Machine-learning estimates, not calculations

[ML-predicted HSE06 hybrid DFT] alpha-Al₂O₃, complex of Cl incorporated on the O sublattice and As incorporated on the O sublattice (remark: shallow levels aren't counted): transition level below conduction band (+5/+4) = 7.87 eV
[ML-predicted HSE06 hybrid DFT] monoclinic HfO2 (P21/c), Al on Hf's site next to Si on O's site (remark: shallow levels aren't counted): transition level above valence band (+3/+1) = 3.07 eV
[ML-r2SCAN meta-GGA] monoclinic ZrO₂ (P2₁/c, No. 14), O-vacancy-assisted migration of O-site As, singly positive: migration barrier = 2.58 eV
[estimated HSE06 hybrid DFT] BN (F-43m), C on B's site next to Cl on N's site: binding energy (positive if they attract) (Fermi level at the valence band's top) = -1.73 eV